Surrogate-model predictions

Pm-3m TiTc(111) covered by Pm-3m YbIn(100) was studied in estimated r2SCAN+rVV10, where its ideal work of separation (W_sep) equals 3.34 J m-2.
Within estimated r2SCAN+rVV10, F-43m NiMnSb(100) covered by Fm-3m TiN(100) is found to have an ideal work of separation (W_sep) of 2.95 J m-2.
Within estimated r2SCAN+rVV10, Fm-3m LaS(100) covered by I4/mmm TaNi2(112) is found to have an ideal work of separation (W_sep) of 2.3 J m-2.
Within estimated r2SCAN+rVV10, Na(110)/Mo2N(100) (remark: this method has passed no lab check, and failed one on pairs that react) is found to have a separation work of 1.15 J m-2.
Within estimated r2SCAN+rVV10, P6/mmm YCu5(0001) on Im-3m Li(111) is found to have an ideal work of separation (W_sep) of 2.33 J m-2.
Fmmm Rb2P3(111) on P-1 Bi4O7(010) was studied in estimated r2SCAN+rVV10, where its ideal work of separation (W_sep) equals 1.01 J m-2.
Within estimated r2SCAN+rVV10, P-3m1 ZrTe2(0001) on Pnma Ca3SiO(110) (remark: this method failed a lab check: work of separation) is found to have an ideal work of separation (W_sep) of 1.04 J m-2.
Pd(111)/YTaO4(−111) was studied in estimated r2SCAN+rVV10 (remark: this method failed a lab check: a work of adhesion's change between two substrates), where its separation work equals 1.12 J m-2.
Within estimated r2SCAN+rVV10, P63/mmc SrAgP(0001) covered by P63/mmc Ti3AlC2(0001) (remark: this method failed a lab check: work of separation) is found to have an ideal work of separation (W_sep) of 2.82 J m-2.
R-3c GaF3(01-12) covered by Pca21 HfO2(110) was studied in estimated r2SCAN+rVV10, where its ideal work of separation (W_sep) equals 1.22 J m-2.
P-3m1 HfS2(0001) covered by Pnnm CuSe2(001) was studied in estimated r2SCAN+rVV10 (remark: this method failed a lab check: work of separation), where its ideal work of separation (W_sep) equals 0.26 J m-2.
Within estimated r2SCAN+rVV10, Fm-3m Cs2GeF6(111) covered by P63/mmc Sc2O2S(0001) is found to have an ideal work of separation (W_sep) of 0.23 J m-2.